According to ML-r2SCAN+U, MnSnO3 (Pnma) has an effective mass (holes) of 4.9 m₀. According to ML-DFT (r2SCAN), monoclinic PtF4 (platinum tetrafluoride) (P2/c) has an effective mass (holes) of 7.2 m₀. At the ML-DFT (r2SCAN) level, rhombohedral Ti4BiLa3O14 (R-3m) shows an effective mass (holes) of 2.36 m₀. At the ML-r2SCAN+rVV10 level, tetragonal HgLi2GeTe4 (I-42m) shows an effective mass (holes) of 0.58 m₀. According to ML-DFT (r2SCAN), SrRuO4 (I41/a) has an effective mass (holes) of 8.7 m₀. According to ML-DFT (r2SCAN), monoclinic ordered Ta0.75Nb0.25BiO4 (P21) has an effective mass (holes) of 4.6 m₀. At the ML-r2SCAN+rVV10 level, Rb4Y11ScHf8O36 (R-3m) shows an effective mass (holes) of 2.99 m₀. According to ML-DFT (r2SCAN), NaAlOS (Pmc21) has an effective mass (holes) of 1.88 m₀. At the ML model of a calculation of effective masses (r2SCAN on HSE06's structure, without spin-orbit coupling) level, orthorhombic TaTiTlO5 (Pnma) shows an average effective mass of holes of 2.52 m₀. According to ML-r2SCAN+U, Al7VO12 (R3) has an effective mass (holes) of 17.5 m₀. According to ML-r2SCAN+U, tetragonal Pt2Cu3O5 (P42/m) has an effective mass (holes) of 2.65 m₀. At the ML-DFT (r2SCAN) level, triclinic PbZnLa4Na2O10 (P1) shows an effective mass (holes) of 3.09 m₀. According to ML-DFT (r2SCAN), trigonal K4Te8H2RhIF6 (P3) has an effective mass (holes) of 1.65 m₀. At the ML-r2SCAN+rVV10 level, monoclinic PbFr4SiSe6 (Cm) shows an effective mass (holes) of 3.6 m₀. According to ML-DFT (r2SCAN), RbRh(SO4)2 (C2) has an effective mass (holes) of 5.3 m₀. According to ML-DFT (r2SCAN), triclinic C6H8O4Zn (P-1) has an effective mass (holes) of 7.9 m₀. At the ML-r2SCAN+rVV10 level, hexagonal Sr4OCl6 (strontium oxychloride) (P63mc) shows an effective mass (holes) of 11.0 m₀. At the ML-r2SCAN+U level, monoclinic RaFeAs2O8 (C2/m) shows an effective mass (holes) of 3.8 m₀. At the ML-r2SCAN+rVV10 level, C14H12B2O4 (P21/c) shows an effective mass (holes) of 4.7 m₀. According to ML-r2SCAN+rVV10, orthorhombic In2BaSe2S2 (Cccm) has an effective mass (holes) of 1.05 m₀. According to ML-r2SCAN+rVV10, triclinic C13H12Cl2N4OSe (P-1) has an effective mass (holes) of 9.1 m₀. At the ML-DFT (r2SCAN) level, trigonal MnSr2LiH6 (P-3m1) shows an effective mass (holes) of 18.1 m₀. According to ML-r2SCAN+U, MnCrTi(PO4)3 (R3c) has an effective mass (holes) of 5.9 m₀. At the ML-HSE06 with spin-orbit coupling where it matters, averaged at 300 K, over all directions level, monoclinic Bi2La3Na3K2Br20 (P2/c) shows a HSE06 mean hole effective mass mh* of 4.6 m₀.